These calculated values have been blurred a little, so none is exact

approximate hybrid DFT (HSE06) run on monoclinic HfO2 (P21/c), Sn on Hf's site next to interstitial Cu finished: binding energy of the complex (positive if bound) for (Sn_Hf–Cu_i)[+1] from Sn_Hf[0] + Cu_i[+1] = -0.03 eV